Estimates from a network trained on simulations for real and hypothetical materials.

amorphous Hf65Mg21P14 oxide / ML-r2SCAN+rVV10 (remark: a learned potential made the glass) / mass density (ρ) 7.4 g/cm^3
amorphous Y0.9Al0.1O1.5 on a Si substrate / ML-r2SCAN with hybrid band edges, after melting in r2SCAN (remark: this method failed a lab check) / conduction-edge offset (barrier for electrons) 1.7 eV
Ta4Pt2C3 [P-3m1], (10-14) surface plane / ML-GGA-PBEsol / surface formation energy 1.9 J/m2
GdRe4Si2 [Pnnm], interchange of one Re atom and one Si atom, charge: 0 / ML-r²SCAN / formation energy of a close antisite pair 2.9 eV
AlAs1−xSbx (x = 0.6875)/Si0.46875Ge0.4375Sn0.09375, strained to InSb (110) / ML-HSE06 + SOC (remark: this method failed a lab check) / valence band offset ΔEv (positive if lower in the second layer) -0.5 eV
Al2SiO5 [Cmc21] / ML-r2SCAN+U+rVV10 / estimated E_gap 5.5 eV
Ba2Sr3In6 [P-6m2] / ML-HSE / estimated E_gap 0.0 eV
Pb3W2O9 [C2] / ML-r2SCANh / estimated E_gap 3.8 eV